ML estimates for known or invented materials (not first-principles results)

| Compound | Space group | Case | Method | Remark | Result |
|---|---|---|---|---|---|
| TiN(001) on Mg2SiO4(100) (olivine structure) | - | - | ML-r2SCAN+rVV10 with HSE06 band edges | - | barrier height ΦBn 2.12 eV |
| La12Ni6P | P4/nmm | - | ML-r²SCAN | - | estimated band-gap energy 0.00 eV |
| Hg2CdSe3 | Cc | Hg vacancy, in the growth that favours it most | ML-r2SCAN+rVV10 with HSE06 band edges | further charges may be stable | E_form (EF at midgap) 1.47 eV |
| Au(001) bonded to Li2O(110) | - | - | ML-r2SCAN+rVV10 | this method failed a lab check | interfacial cleavage energy 0.99 J m-2 |
| ordered Ba0.5Sr0.5MoON2(010) slab | Pc | - | ML-r²SCAN | - | ionization energy 4.86 eV |
| Ta7AsO16F8 | P-1 | - | ML-r²SCAN | - | mh 6.2 m_0 |
| Nb3Te/AlAs(110) Schottky contact | - | - | ML-r2SCAN with HSE06 band edges | this method failed a lab check | barrier height ΦBn 0.82 eV |
| glassy Si0.9Y0.1O1.47N0.32 | - | - | ML-r2SCAN+rVV10 | a learned potential made the glass | gravimetric density 2.72 g/cc |